Estimates, from a fitted model

# ML-estimated band gap [eV]
SrCaSiS0.76O3.24 | 4.9
Tm0.05Lu0.95ScO3 (Pnma) | 5.8
monoclinic TeSe0.7O1.3 (P2_1/c) | 2.2
BaLuCuTe3 | 1.3
GaAs0.9Sb0.1 | 1.1
LiBi3PbS6 | 0.79
Cs2Eu2Si2IrS10 | 1.5
Eu2BeSnSe4 | 1.6
Sr2TbNbO6 | 3.8
InGaCu1.9Ag0.1Te4 | 1.1
EuMg3Sb3 | 0.78
K2Ta4CuSe4O20 | 3.0
hexagonal Hg0.925Ba0.075S (P6_3mc) | 1.4
CaV3O6 | 0.9
CsGdSi0.2Ge0.8S4 | 3.5
Mo0.75Re2.25S4 | 1.2
cubic In1.99Te0.01O3 (Ia-3) | 3.2
Cs2HgGe3S8 (P212121) | 2.9
Yb2Cu5W2O6 | 1.3
In4CdAs4Se | 0.50
Sr3AsO | 1.5
Ce0.92La0.08O2 | 3.2
Cs2KInBr6 | 3.5
Pb0.8Sr0.2S | 1.2
Ge0.3Sn0.7C | 1.9
Te0.98Mo0.02Se2 | 1.2
GaP2 | 1.3
Y3Ho4AlO12 | 5.9
monoclinic FeN2Zr0.7C1.3S2 (C2/m) | 2.4
CsPbI2.7F0.3 | 1.8
YV0.3Ti0.7O4 | 3.0
monoclinic ZnAsSiP (Cc) | 1.9